Estimated by a model fitted to DFT

Fm-3m MgO (100) with a Pm-3m LaMg (100) overlayer by ML-r²SCAN+rVV10 (remark: this method failed a lab check: work of separation) → work of separation 0.44 J/m²